tetragonal Bi3 Ni4 O4 Zn4 in I4/mmm, tetragonal, (001) face by ML-r2SCAN+rVV10 → work function 4.27 eV
tetragonal P1 S1 Y1 in P4/nmm, tetragonal, (112) face by ML-r2SCAN+rVV10 → work function 3.83 eV